Values estimated by a neural network for possibly hypothetical materials:

At the ML-r2SCAN with HSE06 band edges level, Mg on Ba's site in Ba3MgPa2O9 in P63/mmc (remark: further charges may be stable) shows a transition level below conduction band (+1/0) of 4.3 eV.

At the ML-DD-RSH-CAM level, sulfur substituting for phosphorus (S<sub>P</sub>) in CdSbP in No. 5 (remark: further charges may be stable) shows a transition level below conduction band (+1/0) of 0.0 eV.